ML-r2SCAN+rVV10 gives C₇H₅KO₅Se (P-1, #2) a gap slope with pressure of -76 meV/GPa.

ML-r²SCAN predicts that Hf3Mg4Zn2Pt3O18 (P-1) has a gap slope with pressure of 15 meV/GPa.

ML-r²SCAN predicts that Sc4(Te4O10)(SeO4)4 (P-1) has a gap slope with pressure of -80 meV/GPa.

ML-r2SCAN+U predicts that Ca₂GdMoO₆ (C2/m, #12) has a gap slope with pressure of -7 meV/GPa.

ML-r2SCAN+rVV10 gives Cd₄NiTe₅ (I-4, #82) a gap slope with pressure of 2 meV/GPa.

ML-r2SCAN+U gives ZnNi2TeO6 (Pnnm) a gap slope with pressure of 21 meV/GPa.

ML-r2SCAN+U predicts that Ca₆Co₅O₁₅ (C2, #5) has a gap slope with pressure of -12 meV/GPa.

ML-r²SCAN predicts that ordered Ba₀.₅Ca₀.₅H₂ (Cmcm, #63) has a gap slope with pressure of -49 meV/GPa.

ML-r²SCAN gives CdF₄Sr (P4/mmm, #123) a gap slope with pressure of 42 meV/GPa.

ML-r²SCAN predicts that Ca₁₅N₁₈Ti₄Zr₂ (P2₁/c, #14) has a gap slope with pressure of 5 meV/GPa.

ML-r²SCAN predicts that LiGe (P21212) has a gap slope with pressure of -19 meV/GPa.

ML-r2SCAN+rVV10 gives C₃H₄Sb₃OKSe₃ (P-1, #2) a gap slope with pressure of -117 meV/GPa.

ML-r²SCAN predicts that AgAuSe₄ (P2/c, #13) has a gap slope with pressure of -56 meV/GPa.

ML-r2SCAN+rVV10 gives Br₄H₆O₂S₆ (P-1, #2) a gap slope with pressure of -71 meV/GPa.

ML-r²SCAN predicts that Cr2InNi2AgP2O15 (C2/m) has a gap slope with pressure of -12 meV/GPa.

ML-r²SCAN gives Ag₃PrS₃ (R-3, #148) (remark: 4f levels left out) a gap slope with pressure of 22 meV/GPa.